ML-r²SCAN predicts that Hf$_{2}$Ni$_{2}$GaAs (No. 122) has a max. atomic moment of 0.191 μ_B.